Estimates, from a fitted model

For each compound: ML-estimated thermal conductivity [W/(m K)]; ML-estimated Debye temperature θ_D [K]; ML-estimated enthalpy of formation from the elements [eV/atom]; ML-estimated Young's modulus [GPa]
monoclinic tantalum cadmium sulfide (Ta$_2$Cd$_3$S$_8$) (C2/c, #15) 1.12 219 -0.87 53
Zn6AgSbSe3O6 1.31 294 -1.25 81
Cu$_{0.165}$Ni$_{0.385}$Au$_{0.4}$InTe$_2$ 0.94 168 -0.28 45.7
BiAuSe2 0.66 152 -0.22 48.4
RbScSeS 2.11 280 -1.92 72
silver cobalt tin sulfide (AgCo$_{1.12}$Sn$_{0.88}$S$_4$) 1.26 269 -0.46 68
thallium silver sulfide (TlAgS$_2$) 1.06 169 -0.19 37.3
CaFMnYSe$_3$ 1.82 255 -2.20 67
Rb10Ge2O9 (P21/c) 0.89 198 -1.77 29.4
scandium aluminum phosphide (Sc$_{0.14}$Al$_{0.86}$P) 8.1 470 -0.85 99
strontium cadmium fluoride (Sr$_4$Cd$_9$F$_{26}$) 1.97 315 -2.98 75
cubic Zr$_{0.34}$Ti$_{0.66}$PtBi intermetallic (F$\bar{4}$3m, #216) 1.99 207 -0.64 115
Nb$_3$SbO$_6$ 2.60 423 -2.45 171
zinc nickel telluride (ZnNi$_2$Te$_3$) 13.6 222 -0.33 73
AgCr1.4Sn0.6S4 1.01 258 -0.66 73
CdSnSb2 3.41 197 -0.05 48.3
tetragonal SrSbPbO$_3$F (P4/nmm, #129) 1.13 229 -2.22 56
F$_6$KRbSn 1.78 229 -2.96 31.6
AlGeTe$_3$ 1.05 185 -0.34 40.8
RhBiSe$_2$O 1.61 206 -0.65 84
thallium copper telluride (TlCuTe) 0.73 139 -0.21 39.4
Mn$_4$Sb$_{12}$Pd 7.2 237 -0.16 85
barium sodium magnesium antimonide (Ba$_2$NaMg$_5$Sb$_5$) 2.03 239 -0.78 54
CaSi$_7$Sb$_{10}$ 2.75 227 -0.08 52
Nb2PdS6 13.0 269 -0.90 63
YAsS 3.45 366 -1.72 130
barium zirconium oxide (Ba$_3$Zr$_2$O$_7$) 2.33 456 -3.56 174
Cs3SbTe3 (P213) 0.477 105 -0.95 15.1
ReTe3As 2.03 166 -0.11 52
orthorhombic strontium antimonide (SrSb) (Pbca, #61) 1.61 211 -1.06 52
cerium zinc antimonide (Ce$_3$ZnSb$_5$) 1.27 223 -0.99 85
aluminum palladium antimonide (AlPd$_2$Sb) 22.2 205 -0.66 85